# Estimates from a network trained on simulations for possibly hypothetical materials (not first-principles results)

Be deposited on c-BN(110) by ML-r²SCAN => interface energy 3.18 J/m²